Neural-network predictions for known or invented materials.

GaVO3 [P63/mmc, hexagonal] was studied in ML-r2SCAN+U (remark: without LO-TO splitting), where its highest Γ-point phonon frequency equals 734 1/cm.
Within ML-r2SCAN+U+rVV10, TiAl5V3Cl26 [C2/c, monoclinic] (remark: without LO-TO splitting) is found to have a highest Γ-point phonon frequency of 542 1/cm.
Within ML-r2SCAN+rVV10, Mg3In2Se6 [R3, rhombohedral] (remark: without LO-TO splitting) is found to have a highest Γ-point phonon frequency of 319 1/cm.
Within ML-r2SCAN+U, KMoO(PO4)Cl [P4/nmm, tetragonal] (remark: without LO-TO splitting) is found to have a highest Γ-point phonon frequency of 1171 1/cm.
Bi14TeAs2O26 [Pmm2, orthorhombic] was studied in ML-r²SCAN (remark: without LO-TO splitting), where its highest Γ-point phonon frequency equals 791 1/cm.
Within ML-r²SCAN, LuAP [R-3c, rhombohedral] (remark: without LO-TO splitting) is found to have a highest Γ-point phonon frequency of 762 1/cm.
HfAl3GeRhS10 [R3, rhombohedral] was studied in ML-r2SCAN+rVV10 (remark: without LO-TO splitting), where its highest Γ-point phonon frequency equals 439 1/cm.
TbBeSe2 [P3m1, trigonal] was studied in ML-r2SCANh (remark: without LO-TO splitting), where its highest Γ-point phonon frequency equals 490 1/cm.
Sr2TiSiO6 [P212121, orthorhombic] was studied in ML-r²SCAN (remark: without LO-TO splitting), where its highest Γ-point phonon frequency equals 991 1/cm.
Within ML-r²SCAN, KLi7(O2)4 [P-3m1, trigonal] (remark: without LO-TO splitting) is found to have a highest Γ-point phonon frequency of 915 1/cm.
Al7In7Si3P18 [P-4m2, tetragonal] was studied in ML-B3LYP (remark: without LO-TO splitting), where its highest Γ-point phonon frequency equals 492 1/cm.
Within ML-PBE0, AuInO2 [P63/mmc, hexagonal] (remark: without LO-TO splitting) is found to have a highest Γ-point phonon frequency of 706 1/cm.
bismuth indate [R3c, rhombohedral] was studied in ML-r²SCAN (remark: without LO-TO splitting), where its highest Γ-point phonon frequency equals 620 1/cm.
HfSn2S4 [Pnma, orthorhombic] was studied in ML-r²SCAN (remark: without LO-TO splitting), where its highest Γ-point phonon frequency equals 340 1/cm.
LiFe2OsO6 [P21/c, monoclinic] was studied in ML-r²SCAN (remark: without LO-TO splitting), where its highest Γ-point phonon frequency equals 741 1/cm.
Within ML-r2SCAN+rVV10, AgSbS3 [R-3, rhombohedral] (remark: without LO-TO splitting) is found to have a highest Γ-point phonon frequency of 342 1/cm.
Within ML-r2SCAN+rVV10, Mg6As2S9 [P-31m] (remark: without LO-TO splitting) is found to have a highest Γ-point phonon frequency of 363 1/cm.
Within ML-r²SCAN, KEr(SO4)2 [P21/m] (remark: without LO-TO splitting) is found to have a highest Γ-point phonon frequency of 1283 1/cm.
Within ML-r2SCAN+rVV10, Sb2S3 [R-3m] (remark: without LO-TO splitting) is found to have a highest Γ-point phonon frequency of 290 1/cm.
SrV4O8 [Cm, monoclinic] was studied in ML-r2SCAN+U (remark: without LO-TO splitting), where its highest Γ-point phonon frequency equals 720 1/cm.
strontium cyanate [R-3c, rhombohedral] was studied in ML-r²SCAN (remark: without LO-TO splitting), where its highest Γ-point phonon frequency equals 1644 1/cm.
Ba3CaOs2O9 [P-3m1, trigonal] was studied in ML-r²SCAN (remark: without LO-TO splitting), where its highest Γ-point phonon frequency equals 794 1/cm.
Within ML-HSEsol, LiAgAl2S4 [I-4, tetragonal] (remark: without LO-TO splitting) is found to have a highest Γ-point phonon frequency of 473 1/cm.
Within ML-r2SCAN+U, Sr2HfMoO6 [C2/m, monoclinic] (remark: without LO-TO splitting) is found to have a highest Γ-point phonon frequency of 825 1/cm.